All results below come from a machine-learned surrogate that estimates what the named method would give; none is a calculation or measurement. Some random noise has been added.

If you need the overall binding energy for a dopant-vacancy complex of composition N2AsV in diamond-cubic Ge (Fd-3m) (remark: all defects neutral), ML-HSE06 gives 5.4 eV.
In the ML-HSE06 description of the (Mg_Si + Pd_i) complex in diamond cubic Si, the association energy for neutral defects (energy released on pairing) is 2.05 eV.
In this work, the association energy (isolated defects minus complex) for neutral defects for interstitial Pt next to interstitial Sc in zinc-blende SiGe (F-43m, an ordered alloy) at the ML-HSE06 level is 1.4 eV.
ML-HSE06 puts the interstitial trapping energy (energy before capture minus energy after, neutral charge states throughout) for diamond-cubic Ge containing the O interstitial attached to a vacancy decorated with one As on adjacent substitutional sites at 2.11 eV.
ML-HSE06 predicts the E_bind for neutral defects (isolated defects minus complex) for interstitial S next to interstitial Ta in diamond-cubic Ge (Fd-3m) to be 0.9 eV.
When diamond cubic Si (Fd-3m) containing one Fe atom in an interstitial position attached to a cluster of one B substituted next to a vacancy is treated with ML-HSE06, the interstitial binding energy (relative to the existing neutral cluster and a distant neutral interstitial, positive if bound) is 4.0 eV.
In ML-HSE06, the pairing energy (neutral defects, isolated defects minus complex) associated with a F interstitial defect complexed with a Cr interstitial defect (F_{i}–Cr_{i}) in zinc blende SiGe (F-43m, an ordered alloy) is 0.8 eV.
With exchange and correlation described by ML-HSE06, the E_bind for neutral pair from neutral constituents (energy released on pairing) for substitutional Nb paired with substitutional Al in α-germanium is 0.5 eV.
ML-HSE06 puts the binding energy (positive if they attract) (between neutral defects) for a defect pair of aluminum in an interstitial position and a zirconium substitutional on germanium in zinc blende SiGe (an ordered alloy) at 3.4 eV.
The ML-HSE06 prediction for the attachment energy (one extra neutral interstitial joining a neutral cluster, positive if bound) of the defect in diamond-cubic Ge (Fd-3m, #227) made by adding interstitial Cu to a complex of one vacancy and one B on adjoining lattice sites is 3.60 eV.
For the Pt_Ge–Mn_i center in Ge, the ML-HSE06 E_bind (> 0 is attractive) for neutral pair from neutral constituents is 1.76 eV.
The ML-HSE06 result for the Eb for neutral pair from neutral constituents (> 0 is attractive) of the complex formed by a palladium-on-silicon substitution and a boron-on-silicon substitution in zincblende Si0.5Ge0.5 (ordered alloy phase) is 0.4 eV.
At the ML-HSE06 level, the complex binding energy (neutral pair from neutral constituents, energy cost of separating the pair) for a nearest-neighbor W_Ge–Te_Ge pair in α-Ge is about 1.7 eV.
